Estimates, from a fitted model

# ML-estimated refractive index; ML-estimated fundamental gap [electron volts]; ML-estimated heat conductivity [W/mK]; ML-estimated coefficient of linear thermal expansion [10⁻⁶ K⁻¹]
SnCs3Cl7 1.63 4.28 0.56 37.8
VTiRbO5 2.04 2.46 2.0 10.7
KGdCr2O8 1.94 2.48 3.0 16.7
TeH8Cl6O2 1.70 3.78 0.9 32.1
K1.85Na0.15ZnO2 1.70 3.56 1.8 21.5
Sb2Se5 3.95 1.29 1.0 19.7
Sb3NdO6 2.17 2.98 1.6 13.0
Ca3La2S12W3 2.93 1.31 1.3 11.8
Mo4Ag4Fe4Nb2O23 2.34 1.83 1.2 9.7
BiTlF6 1.76 3.81 0.8 20.7
WPr2O6 2.13 3.59 2.5 6.7
GeH3Br (P2_1/c, #14) 1.76 5.40 2.0 30.4
Mo3SnSr4O15 1.93 3.59 1.9 11.9
Cd4CsP3 3.43 1.17 1.4 21.6
HfCaSi2O7 1.73 7.06 4.0 3.4
Cd0.45Mn0.55Te 2.72 2.01 1.9 5.0
CdSr2F6 (Fm-3m, #225) 1.47 7.82 2.3 17.6
Pnnm Cd3B2Te6 3.05 1.48 1.3 11.6
FeCuLi2F7 1.55 3.31 2.4 18.8
P-6c2 Ba0.97TiSi3Ni0.03O9 1.75 4.17 2.7 3.4
Cs2SbO2F3 1.52 4.86 1.0 26.6
FeBa2IO3 2.10 2.11 2.3 14.4
SrCS3 2.08 3.77 1.0 23.2
Ca2BO3F (P-3m1, #164) 1.60 6.72 3.9 9.8